Al5Zn5Pd4 (R-3m) by ML-r2SCAN => bulk modulus 123 GPa
Y4SnS7 (Pc) by ML-r2SCAN+rVV10 => bulk modulus 72 GPa
MnFe3Sb2(AsO4)6 (P1) by ML-r2SCAN+U => bulk modulus 48.4 GPa
Al4AsP3 (P4/nmm) by ML-r2SCAN => bulk modulus 84 GPa
SrNiGa2 (Cmcm) by ML-r2SCAN => bulk modulus 59 GPa
SrCu3O4 (Cmmm) by ML-r2SCAN => bulk modulus 97 GPa
GdYI2Br2 (P2/c) by ML-r2SCAN+rVV10 => bulk modulus 18.1 GPa
Rb2TaMn4Cu3Te9 (P-42m) by ML-r2SCAN+rVV10 => bulk modulus 23.1 GPa
Ga2TeS2 (I41md) by ML-r2SCAN+rVV10 => bulk modulus 33.2 GPa
SrGeF6 (R-3) by ML-r2SCAN+rVV10 => bulk modulus 21.4 GPa
SrTi2SnO6 (I4mm) by ML-r2SCAN => bulk modulus 86 GPa
Al3Cr7Cu7C (P63/mmc) by ML-PBEsol => bulk modulus 181 GPa